Rough figures, taken from calculations and perturbed at random

## monoclinic hafnia, Al–S complex (Al_Hf–S_O)
approximate HSE06 results
remark: a level of Al_Hf–S_O may be missing
transition level above valence band (+3/-1): 2.1 eV

## β-gallium(III) oxide, Si–vacancy complex (Si_Ga–V_Ga)
approximate HSE06 results
remark: Si_Ga–v_Ga(+2) can rearrange into a lower defect; the host may rearrange around Si_Ga–v_Ga(+2); the host may rearrange around Si_Ga–v_Ga(+1); Si_Ga–v_Ga can rearrange into a lower defect
transition level above valence band (+2/+1): 0.39 eV

## ordered Hf0.5Zr0.5O2 [Pc, #7], Al–Si complex (Al_Zr–Si_Hf), alloy in an ordered configuration
approximate HSE06 results
remark: the host may rearrange around Al_Zr–Si_Hf(+1)
transition level above valence band (+1/0): 0.3 eV

## beta-Si3N4 [P63/m], C on Si's site next to Mg on Si's site
approximate HSE06 results
transition level above valence band (0/-1): 2.48 eV

## 4H-silicon carbide [P63mc, #186], Be–Ti complex (Be_Si–Ti_Si)
approximate HSE06 results
transition level above valence band (0/-1): 0.45 eV

## quartz (silicon dioxide) [P3221, #154], B–P complex (B_Si–P_Si)
approximate HSE06 results
remark: the host may rearrange around B_Si–P_Si(-2)
transition level above valence band (0/-2): 6.33 eV

## alpha-quartz germania [P3121, #152], F–vacancy complex (F_O–V_O)
approximate HSE06 results
remark: F_O–v_O(+3) may not be converged
transition level above valence band (+3/+1): 2.09 eV

## B4 zinc(II) oxide, Al–H complex (Al_Zn–H_i)
approximate HSE06 results
remark: at or just beyond a band edge in HSE06
transition level above valence band (+2/0): 1.82 eV

## h-boron nitride [P63/mmc, #194], O–O complex (O_N–O_N)
approximate HSE06 results
remark: the host may rearrange around O_N–O_N(-2)
transition level above valence band (-1/-2): 5.57 eV

## corundum (aluminum oxide), Hf–La complex (Hf_Al–La_Al)
approximate HSE06 results
remark: Hf_Al–La_Al(+3) may not be converged
transition level above valence band (+3/+2): 0.46 eV

## HfSiO4 [I41/amd], N on O's site next to interstitial H
approximate HSE06 results
remark: N_O–H_i(-2) is lower with its parts further apart
transition level above valence band (0/-2): 5.67 eV

## cubic gallium(III) arsenide, Cu–In complex (Cu_Ga–In_Ga)
approximate HSE06 results
transition level above valence band (-1/-2): 0.67 eV